MgGeAs2 in I-42d, (100) surface | ML-r2SCAN+rVV10 | surface energy: 0.87 J m-2
monoclinic Ag2SeF6 in C2/m | ML-DFT (r2SCAN) | estimated bandgap: 2.84 eV
MgAg deposited on AlAs(110) | ML-r2SCAN with HSE06 band edges (remark: this method failed a lab check) | ΦBn: 0.91 eV
Ge18Sb20Te53S9 glass | ML-r2SCAN+rVV10 (remark: a learned potential made the glass) | mass density (ρ): 5.42 g/cm^3
rhombohedral Pt3Li in R-3m, (0001) slab | ML-DFT (r2SCAN) | surface energy: 1.14 J m-2
hexagonal Ir2CrMg in P-6m2, (11-21) slab | ML-DFT (r2SCAN) | work function Φ: 4.34 eV
Bi2In4S9 in P-3c1, Mg on In's site | ML-r2SCAN with HSE06 band edges (remark: further charges may be stable) | ε(0/-) − Ev: 0.05 eV
tetragonal Rh3Ga4Al11La2 in P4/mmm | ML-DFT (r2SCAN) | Drude plasma frequency: 3.50 eV
V5Si3(110) contact to SiC2N4(111) | ML-r2SCAN+rVV10 with HSE06 band edges (remark: this method failed a lab check) | ΦBn: 2.54 eV
orthorhombic Ag4Ca6Rb2Se6S3 in Aea2, temperature: 300 | ML-r2SCAN+rVV10 | lattice contribution to the thermal conductivity at room temperature (directional average, single isotope per element, r2SCAN + BTE): 0.98 W/(m K)
orthorhombic Zn3Ir5 in Immm, (1 0 3) slab | ML-DFT (r2SCAN) | surface energy: 1.87 J m-2
Sb19Te49Se32 glass | ML-r2SCAN+D3 (remark: a learned potential made the glass) | estimated energy gap excluding band tails: 0.92 eV